## Cd4Ga12Sb12S5 (space group I-4)
ML-HSE06 results
electronic permittivity: 11.1

## SrSc2(P2O7)2 (space group P-1)
ML-HSE06 results
electronic permittivity: 2.68

## Sr3CuSi2O8 (space group Pmc21)
ML-r2SCAN+U results
estimated band gap: 2.18 eV

## Be3OSe2 (space group Imm2), temperature: 300
ML-r2SCAN+rVV10 results
mean lattice thermal conductivity with one isotope of each element at 300 K by the Boltzmann equation in r2SCAN: 63 W/(m K)

## MnAl2Fe2CuCl16(21-30) surface (space group P63/mmc)
ML-r2SCAN+rVV10 results
surface energy: 0.19 J/m²

## CaMoO4(001) surface (space group I41/a)
ML-r²SCAN results
ionization energy: 7.76 eV

## a-CaO/GaSb interface
ML-r2SCAN with hybrid band edges results
remark: a learned potential made the glass; this method failed a lab check
electron barrier: 1.60 eV

## YNiBi (space group F-43m)
ML-r²SCAN results
static dielectric constant: 21.9

## Tb2PtAl6Si4 (space group R-3m)
ML-r²SCAN results
remark: 4f levels left out
estimated band gap: 0.00 eV

## Sr7MgZr8Ni16 (space group Fddd)
ML-r²SCAN results
shear modulus: 28.2 GPa

## Nd2Fe12P7(11-20) surface (space group P-6)
ML-r²SCAN results
work function: 3.67 eV

## InSe(0001) [P63/mmc]/TiNiSn(110) heterojunction
ML-r2SCAN+rVV10 with HSE06 band edges results
valence offset (film less substrate): -0.29 eV